A machine-learned model estimated all of the following values to approximate the stated functional; they are not calculations or measurements. Some random noise has been added.

According to ML-predicted r2SCAN+rVV10, the relaxed separation energy per unit area for a film of Al(001) on C49-type TiSi2(001) with 4.2e14 atoms/cm² of Cl at the interface (remark: this method has passed no lab check, and failed one on pairs that react) equals 0.90 J/m2.
In the case of the Na(110)/SnO(001) (litharge structure) stack with 7.8 atoms of Al per square nanometre between the layers (remark: not checked against measurements), the relaxed interfacial work of separation from ML-predicted r2SCAN is 0.26 J/m².
For the Ag(111)/ruthenium diboride-type OsB2(210) junction incorporating 0.33 ML of B (remark: this method has passed no lab check, and failed one on pairs that react), the relaxed film-substrate work of separation at the ML-predicted r2SCAN+rVV10 level of theory is 2.1 J/m².
For Au(001)/Ni2B(112) (CuAl2 structure) with an amount of N equivalent to 1.10 ML between film and substrate (remark: this method has passed no lab check, and failed one on pairs that react), the work of separation (relaxed separated slabs minus the joined interface, per unit area, with the impurity on its preferred side) at the ML-predicted r2SCAN+rVV10 level of theory is about 0.70 J/m².
Question: For an interface holding H at 13.8 atoms per nm² between Tl(0001) and Ti-ended 211 MAX-type Ti2AlC(0001) (remark: not checked against measurements), what is the relaxed adhesion energy (work per area to split the interface, minimized over which surface keeps the impurity) in ML-predicted r2SCAN? Answer: 0.4 J/m2.
Checked the ML-predicted r2SCAN work of separation (relaxed, with the impurity staying on whichever surface gives the lower energy) for Ag(111) on α-MoB-type MoB(112) with F at a coverage of 0.38 ML between them (remark: not checked against measurements) and got about 0.83 J/m².
System: Mo(110) bonded to TaN-ended ε-Fe2N-type Ta2N(10-11) with C at an areal density of 12.0 nm^-2 in between (remark: this method has passed no lab check, and failed one on pairs that react); functional: ML-predicted r2SCAN+rVV10; relaxed separation work: 3.4 J/m2.
The entry for Cd(0001) bonded to tetragonal zirconia-type HfO2(001) with a sheet density of 3.4e14 C atoms per cm² in between (remark: this method failed a lab check: a work of adhesion's change between two substrates) records the ML-predicted r2SCAN+rVV10 relaxed work of adhesion as about 0.60 J/m2.
We consider a layer of Ru(0001) on a substrate of Si3N4(10-10) (β-silicon nitride structure) with F at an areal density of 9.1 nm^-2 sandwiched between them (remark: this method failed its lab check), for which the ML-predicted r2SCAN+rVV10 relaxed separation energy per unit area is 1.8 J/m².
If you need the film-substrate work of separation (including relaxation, with the impurity remaining on the surface where it is more stable) for Co(0001) on Sn-ended SrSnO3(010) (orthorhombic perovskite structure) with an amount of Ti equivalent to 0.50 ML trapped beneath the film (remark: not checked against measurements), ML-predicted r2SCAN gives 3.4 J/m2.
For the Re(0001)/tungsten carbide-type MoC(10-10) interface after the addition of 4.9 B atoms per square nanometre (remark: not checked against measurements), the relaxed work of separation expected from ML-predicted r2SCAN is 4.18 J/m².
For an interface holding S at 8.7 atoms per nm² between In(101) and ZrO2(001) (tetragonal zirconia structure) (remark: this method failed a lab check: a work of adhesion's change between two substrates), we find the ML-predicted r2SCAN+rVV10 relaxed separation energy per unit area to be 0.7 J/m².
For the relaxed separation energy per unit area of ZrO2(001) (baddeleyite structure) covered first with 5.0e14 S atoms per square centimetre and then with Co(0001) (remark: not checked against measurements), ML-predicted r2SCAN yields about 0.0 J/m2.
ML-predicted r2SCAN+rVV10 predicts the relaxed interfacial work of separation for rock salt-type CaO(001) covered first with 9.6 H atoms per square nanometre and then with Fe(110) (remark: this method failed a lab check: a work of adhesion's change between two substrates) to be about 0.6 J/m².
For In(101) on TaN(110) (rock salt structure) with 4.6e14 atoms/cm² of B between them (remark: not checked against measurements), the relaxed adhesion energy (work per area to split the interface, minimized over which surface keeps the impurity) expected from ML-predicted r2SCAN is about 1.6 J/m².
Going by ML-predicted r2SCAN+rVV10, the separation energy per unit area (after relaxation, impurity kept on the side that minimizes the energy) for Sr(001) on Ti-ended aluminium diboride-type TiB2(0001) with 1.17 ML of N between them (remark: this method has passed no lab check, and failed one on pairs that react) should be about 1.7 J/m².
